Values estimated by a neural network for real and hypothetical materials (not calculations):

We ran ML-r2SCAN+rVV10 with HSE06 band edges on TmNiSb(110) on beryllium telluride (111)B, fit 2 (remark: 4f levels left out) and found that its valence offset (film less substrate) is 0.96 eV.